LaMnInSe3 (P4/mmm) by ML-r²SCAN+rVV10 => m_h 0.58 m0
C14H8Ag2N8 (R3) by ML-r²SCAN+rVV10 => m_h 6.8 m0
Tl2CdCl4 (P21/m) by ML-r²SCAN+rVV10 => m_h 1.41 m0
Li₆O₅AsBr (C2/m) by ML-r²SCAN => m_h 5.6 m0
Al₉LuBa₂As₄O₂₇ (P2₁) by ML-r²SCAN => m_h 11.1 m0
FeBr₄ (P2/m) by ML-r²SCAN+rVV10 => m_h 2.57 m0
Hg₃SiTe₂F₆ (C2/m) by ML-r²SCAN+rVV10 => m_h 1.15 m0
BaF₂·2H₂O (C2/c) by ML-r²SCAN+rVV10 => m_h 7.4 m0
Rb4Li5(BO3)3 (C2/c) by ML-r²SCAN => m_h 13.2 m0
BiY₃Na₄O₈ (Fdd2) by ML-r²SCAN => m_h 1.24 m0
C₄H₁₆Br₆N₂Ga (Pnnm) by ML-r²SCAN+rVV10 => m_h 5.2 m0
K₃CO₃F (R-3c) by ML-r²SCAN => m_h 9.5 m0
Ag₇Mg₈P₁₁ (P-42m) by ML-r²SCAN => m_h 0.63 m0
GdSb3Te2Se4 (P-1) by ML-r²SCAN+rVV10 => m_h 0.60 m0
AmCs₂O₂F₄ (C2/m) by ML-r²SCAN => m_h 24.1 m0
H₂₃C₂₂N₂ClO₆ (P-1) by ML-r²SCAN+rVV10 => m_h 12.2 m0
Sr2CuO2I (R-3m) by ML-r²SCAN => m_h 16.6 m0
Zn2In2O5 (Pna21) by ML-r²SCAN => m_h 3.4 m0
In₄Na₂K₃I₉ (I4/mmm) by ML-r²SCAN+rVV10 => m_h 0.38 m0
Na₂KBN₂ (P-1) by ML-r²SCAN => m_h 4.7 m0
SrCaNI (R-3m) by ML-r²SCAN+rVV10 => m_h 8.4 m0
ordered Ba₀.₇₅Sr₀.₂₅O₂ (Cmmm) by ML-r²SCAN+rVV10 => m_h 2.48 m0
francium oxide (I4/mmm) by ML-r²SCAN => m_h 1.81 m0
AlScBa₂Te₅ (Cmc2₁) by ML-r²SCAN+rVV10 => m_h 0.77 m0
Li₂Se₂O₇ (Pnma) by ML-r²SCAN => m_h 6.3 m0
Ag₃NaCl₄ (I-42m) by ML-r²SCAN+rVV10 => m_h 1.62 m0
Al₁₄Ca₁₁O₃₂ (C2) by ML-r²SCAN => m_h 11.4 m0
B₂P₂H₁₀ (P1) by ML-r²SCAN+rVV10 => m_h 2.65 m0
Al₂SiSe (I-42d) by ML-HSE06 with spin-orbit coupling where it matters, averaged at 300 K, over all directions => direction-averaged hole mass from HSE06 0.62 m0
Ba₃H₄N₂OS (P2₁/c) by ML-r²SCAN+rVV10 => m_h 4.1 m0
InKCs₂Cl₄ (P2/m) by ML-r²SCAN+rVV10 => m_h 4.3 m0
Sr₂P₆O₁₇ (P2₁/c) by ML-r²SCAN => m_h 22.1 m0